Learned estimates of DFT results for real and hypothetical materials (not first-principles results):

## RhAg₂W [Fm3̄m, #225]
ML-r²SCAN results
plasma frequency: 5.2 eV